Rough figures, taken from calculations and perturbed at random

When Ta on Hf's site next to Y on Hf's site in HfO2 in Pca21 is calculated with approximate HSE06, the E(0/-) - E_VBM is 4.88 eV.
We ran approximate HSE06 on diffusion of interstitial C in ZrO2 in P2_1/c, no. 14 (monoclinic, net charge +4) and found that its migration barrier along [0 0 1] is 1.05 eV.